We used a machine-learned model to estimate what the named method would give for every value below; these are not calculations or measurements. Some random noise has been added.

The ML-predicted HSE06 pair stabilization energy (energy saved by combining two neutral defects into a neutral complex) for the Sc_i defect paired with the W_Ti substitutional defect at nearest-neighbour distance in tetragonal SrTiO3 is 1.5 eV.
As for an interstitial N atom with the W-on-Sr substitution as its nearest neighbour in SrTiO3, the binding energy (neutral pair relative to its separate neutral parts, positive if bound) with ML-predicted HSE06 comes out at 5.6 eV.
Question: For the B_Ga substitutional defect directly beside one Sb atom in place of a host N atom in wurtzite GaN, what is the defect binding energy (pair and separate parts all uncharged, positive means bound) in ML-predicted HSE06? Answer: 1.6 eV.
For a system consisting of a complex of the O interstitial and a vacancy left by a missing Ga atom at nearest-neighbour separation in InGaAs2 (remark: all defects neutral), the ML-predicted HSE06 defect-pair binding energy is 1.1 eV.
Using ML-predicted HSE06, we find that the binding energy (neutral pair relative to its separate neutral parts, positive if bound) for Si at a site normally held by Cu and the Cu vacancy side by side in cuprite Cu2O is 2.30 eV.
Our ML-predicted HSE06 estimate of the pair binding energy (energy of the isolated neutral defects minus that of the neutral pair) for one Mn atom in place of a host Sr atom paired with a single Ti vacancy at nearest-neighbour distance in SrTiO3 (I4/mcm) is 4.8 eV.
Using ML-predicted HSE06, we find that the neutral-pair binding energy for cuprite Cu2O with the Al interstitial sitting right next to Cl occupying one O site is 1.0 eV.
The ML-predicted HSE06 functional places the pair dissociation energy (energy needed to split the neutral pair into isolated neutral defects) for a single Pt interstitial adjacent to substitutional Ca on the Y site in Y2O3 at about 4.1 eV.
For the binding energy (neutral pair relative to its separate neutral parts, positive if bound) for Y occupying one La site immediately neighbouring an extra Pt atom between lattice sites in La2O3, the ML-predicted HSE06 value is 1.0 eV.
Estimated complex binding energy (sum of the two neutral formation energies minus that of the neutral pair) for substitutional As on the O site and Re occupying one Hf site on neighbouring sites in monoclinic HfO2 (ML-predicted HSE06): 2.1 eV.
Using ML-predicted HSE06, we find that the pair binding energy for the 1NN complex of Sn at a site normally held by W with Si on the S sublattice in WS2 (P63/mmc) (remark: all defects neutral) is 0.57 eV.
As for a complex of one Cl atom in an interstitial position and the Pd interstitial at nearest-neighbour separation in wurtzite AlN, the neutral-pair binding energy with ML-predicted HSE06 comes out at 4.0 eV.
For rock-salt MgO containing an extra O atom between lattice sites and Fe at an interstitial site as nearest neighbours, ML-predicted HSE06 gives the pair stabilization energy (energy saved by combining two neutral defects into a neutral complex) as about 5.91 eV.
